# Learned estimates of DFT results for materials that may not exist (not first-principles results)

[ML-r2SCAN+rVV10] amorphous Al73B14Si13 oxide (remark: a learned potential made the glass): dens. = 2.9 g/cm^3
[ML-r2SCAN] B23Co66Sc11 glass (remark: a learned potential made the glass): dens. = 7.2 g/cm^3
[ML-r2SCAN+rVV10] amorphous Sn51Al39S10 oxide (remark: a learned potential made the glass): dens. = 5.1 g/cm^3
[ML-r2SCAN+rVV10] amorphous Hf0.53Al0.26La0.21O1.765 (remark: a learned potential made the glass): dens. = 7.4 g/cm^3
[ML-r2SCAN] B23Mg15Ta33W29 glass (remark: a learned potential made the glass): dens. = 13.0 g/cm^3
[ML-r2SCAN+rVV10] amorphous Sb32Ag29Ta39 (remark: a learned potential made the glass): dens. = 11.2 g/cm^3
[ML-r2SCAN+rVV10] amorphous ScAlSiHfOxNy (Sc:Al:Si:Hf = 40:35:12:13, O:N = 50:50) (remark: a learned potential made the glass): dens. = 4.4 g/cm^3
[ML-r2SCAN+rVV10] amorphous As59S41 (remark: a learned potential made the glass): dens. = 3.6 g/cm^3